ML estimates (not calculations).

Q: What does ML-r²SCAN give for Ba8Na3Li9Np4O24 in P-1?
A: The predicted band gap is 1.0 eV.

Q: What does ML-r²SCAN give for Ge1 O6 Pd2 in Pbcn, No. 60?
A: The predicted band gap is 0.9 eV.

Q: What does ML-r²SCAN give for Pr3 Pt2 in R-3, No. 148 (remark: 4f levels left out)?
A: The predicted band gap is 0.0 eV.

Q: What does ML-r²SCAN give for Ag10 Ba1 In2 in Fmmm, No. 69?
A: The predicted band gap is 0.0 eV.